* Sr<sub>2</sub>NiCu<sub>3</sub> (space group Fmmm): ML-DFT-r2SCAN maximum plasma frequency 4.6 eV
* IrPdNi₂ intermetallic (space group P4/mmm, tetragonal): ML-DFT-r2SCAN maximum plasma frequency 5.5 eV
* Ti<sub>2</sub>GaAl (space group I4/mmm): ML-DFT-r2SCAN maximum plasma frequency 5.3 eV
* Y4GaInBi (space group Cmcm): ML-DFT-r2SCAN maximum plasma frequency 1.9 eV
* Ni<sub>3</sub>AgRh (space group C2/m): ML-DFT-r2SCAN maximum plasma frequency 5.4 eV
* Ba2Ga2TcGe2P2 (space group Pm): ML-DFT-r2SCAN maximum plasma frequency 3.3 eV
* Cu<sub>5</sub>P (space group P4/mmm): ML-DFT-r2SCAN maximum plasma frequency 7.0 eV
* Nb<sub>3</sub>CrIr<sub>10</sub> (space group Cmmm): ML-DFT-r2SCAN maximum plasma frequency 4.7 eV
* Y<sub>4</sub>Cu<sub>3</sub>O<sub>4</sub>S<sub>4</sub> (space group I-42m): ML-DFT-r2SCAN maximum plasma frequency 1.6 eV
* Sr<sub>7</sub>Al(AuO<sub>3</sub>)<sub>6</sub> (space group R-3): ML-DFT-r2SCAN maximum plasma frequency 1.0 eV
* Hf<sub>6</sub>NbTe<sub>2</sub> (space group P-62m): ML-DFT-r2SCAN maximum plasma frequency 3.0 eV
* Zn<sub>8</sub>Pd<sub>3</sub>Pt<sub>6</sub>Au<sub>18</sub> (space group Pmc2<sub>1</sub>): ML-DFT-r2SCAN maximum plasma frequency 5.9 eV
* ScIrH<sub>3</sub> (space group Cmcm): ML-DFT-r2SCAN maximum plasma frequency 5.1 eV
* CaPd<sub>3</sub> (space group Pmmn): ML-DFT-r2SCAN maximum plasma frequency 3.6 eV
* Mg<sub>4</sub>Pd<sub>3</sub>Ca (space group R-3m): ML-DFT-r2SCAN maximum plasma frequency 6.1 eV
* Mg<sub>2</sub>CuZn<sub>3</sub> (space group R-3m): ML-DFT-r2SCAN maximum plasma frequency 6.9 eV
* S<sub>5</sub>Pd<sub>4</sub>Au (space group P4/mmm): ML-DFT-r2SCAN maximum plasma frequency 2.4 eV
* Ir<sub>4</sub>Zn<sub>3</sub>Al (space group I4/mmm): ML-DFT-r2SCAN maximum plasma frequency 7.6 eV
* MnNi<sub>6</sub>Sn (space group P-6m2): ML-DFT-r2SCAN maximum plasma frequency 4.5 eV
* La<sub>5</sub>ZnGaSb<sub>5</sub> (space group P4/mmm): ML-r2SCAN+rVV10 maximum plasma frequency 3.1 eV
* CaRh6Zr3Al (space group P-6m2): ML-DFT-r2SCAN maximum plasma frequency 3.5 eV
* Zr<sub>5</sub>Fe<sub>4</sub>Pd (space group P4/mmm): ML-DFT-r2SCAN maximum plasma frequency 4.2 eV
* Sr2AgAu4Al3 (space group P-4m2): ML-DFT-r2SCAN maximum plasma frequency 5.5 eV
* V<sub>7</sub>Cr<sub>2</sub>FeSe<sub>14</sub> (space group C2/m): ML-DFT-r2SCAN maximum plasma frequency 0.8 eV
* Ba<sub>2</sub>Mg<sub>3</sub>Ir<sub>2</sub> (space group C2/m): ML-DFT-r2SCAN maximum plasma frequency 3.4 eV
* Sr<sub>2</sub>PtCu<sub>3</sub>Mg<sub>4</sub> (space group P-31m): ML-DFT-r2SCAN maximum plasma frequency 5.3 eV
* Ca<sub>5</sub>Ni<sub>4</sub>Ge (space group P4/mmm): ML-DFT-r2SCAN maximum plasma frequency 4.4 eV
* Sr<sub>2</sub>CuZnO<sub>6</sub> (space group I4/m): ML-DFT-r2SCAN maximum plasma frequency 2.5 eV
* Ca<sub>2</sub>Pt<sub>7</sub>AlP<sub>3</sub> (space group I422): ML-DFT-r2SCAN maximum plasma frequency 2.9 eV
* NiCeCu<sub>2</sub>P<sub>2</sub> (space group P4/mmm): ML-DFT-r2SCAN maximum plasma frequency 2.6 eV
* Mo6PtAu3N2 (space group P21): ML-DFT-r2SCAN maximum plasma frequency 2.4 eV
* LaIr4Ge2 (space group P42/mnm): ML-DFT-r2SCAN maximum plasma frequency 4.0 eV